Rough figures, taken from calculations and perturbed at random

approximate hybrid DFT (HSE06) predicts that Al on Si's site next to a vacancy of C in 4H-SiC in P63mc has a pairing energy for EF at the VBM (positive = bound) of 0.93 eV. approximate hybrid DFT (HSE06) gives the Au-Ga pair (AuSi–GaSi) in c-Si a trap level Et − Ev (−1/−2) of 1.45 eV. approximate hybrid DFT (HSE06) predicts that the Hf-Ti pair (HfGa–TiGa) in β-Ga₂O₃ in C2/m has a pairing energy for neutral defects (positive = bound) of 0.52 eV. approximate hybrid DFT (HSE06) predicts that B on Mg's site next to interstitial H in MgO in Fm-3m has a trap level Et − Ev (+2/0) of 2.82 eV. approximate hybrid DFT (HSE06) gives the Zr-O pair (Zr_Y–Oᵢ) in cubic O₃Y₂ in Ia-3 a pairing energy for Zr_Y⁺¹ + Oᵢ⁺¹ -> (Zr_Y-Oᵢ)⁺² (positive = bound) of 0.13 eV. approximate hybrid DFT (HSE06) gives the Fe-Be pair (Fe_Ga–Beᵢ) in wurtzite GaN in P6₃mc a pairing energy for EF at the CBM (positive = bound) of 1.8 eV. approximate hybrid DFT (HSE06) predicts that the N-vacancy pair (NO–VO) in monoclinic O₂Zr has a pairing energy for N_O⁻¹ + V_O⁺² -> (N_O-V_O)⁺¹ (positive = bound) of 0.65 eV. approximate hybrid DFT (HSE06) predicts that the Ga-Zn pair (GaSb–ZnGa) in cubic GaSb has a pairing energy for EF at the CBM (positive = bound) of -0.71 eV. approximate hybrid DFT (HSE06) predicts that the vacancy-vacancy pair (VO–VO) in hafnium zirconium oxide HfZrO₄ in Pc (ordered alloy structure) has a trap level Et − Ev (0/−2) of 4.7 eV. approximate hybrid DFT (HSE06) predicts that the Sc-Sc pair (ScHf–ScHf) in monoclinic HfO₂ in P2₁/c (remark: the host may rearrange around Sc_Hf–Sc_Hf(+2); the host may rearrange around Sc_Hf(+1)) has a pairing energy for Sc_Hf⁺¹ + Sc_Hf⁺¹ -> (Sc_Hf-Sc_Hf)⁺² (positive = bound) of 1.27 eV. approximate hybrid DFT (HSE06) predicts that the Bi-vacancy pair (BiGe–VGe) in diamond-cubic Ge has a pairing energy for neutral defects (positive = bound) of 1.9 eV. approximate hybrid DFT (HSE06) gives Nb on Mo's site next to a vacancy of Mo in 2H-MoS2 in P63/mmc a trap level Et − Ev (0/−1) of 0.44 eV.